a NbPtSi contact to silicon (001) was studied in ML-r2SCAN with HSE06 band edges (remark: this method failed a lab check), where its n-type Schottky barrier equals 0.60 eV.
Within ML-DFT (r2SCAN), Ni2CaO3 in C2/c is found to have a modulus of elasticity in shear of 87 GPa.
Within ML-r2SCAN+rVV10 with HSE06 band edges, gallium(II) sulfide (0001) grown on gallium phosphate (0001) is found to have a VBM of GaS relative to GaPO4 of 2.18 eV.
Within ML-DFT (r2SCAN), Ti and Ni on each other's sites in Ti7NiO8 in Fm-3m (charge: 0) is found to have a total energy change on exchanging the positions of two nearby atoms of 1.71 eV.
FeBi2O4Br in P4/mmm was studied in ML-DFT (r2SCAN) (remark: without LO-TO splitting), where its highest phonon wavenumber at q = 0 (without LO–TO splitting) equals 592 cm⁻¹.
The (101) surface of Rb4AlAgSnS6 in C2 was studied in ML-r2SCAN+rVV10, where its valence band maximum below the vacuum level equals 4.14 eV.
Within an ML model of the study of a defect (r2SCAN+rVV10, against HSE06's band edges), the point defect Ti_In in InSb in P63mc (remark: further charges may be stable) is found to have a formation energy of the defect with the Fermi level at mid-gap, under growth conditions that favour it of 1.56 eV.
Mo alloyed with Cl (T = 500 K) was studied in ML-DFT (r2SCAN), where its grain-boundary segregation free energy ΔG_seg equals -2.27 eV.
Y2CuO4 in Cmce was studied in ML-PBEsol+U, where its electronic dielectric constant equals 5.99.
a La2Ni3 contact to diamond (111) was studied in ML-r2SCAN with HSE06 band edges (remark: this method failed a lab check), where its n-type Schottky barrier equals 4.01 eV.
Within ML-DFT (r2SCAN), amorphous In44Sn38Zn18 oxide (remark: a learned potential made the glass) is found to have an εs of 15.5.
Within ML-r2SCAN+rVV10, amorphous Bi44Mg1.8O27.1N27.1 (remark: a learned potential made the glass) is found to have a Young's modulus of elasticity of 42.8 GPa.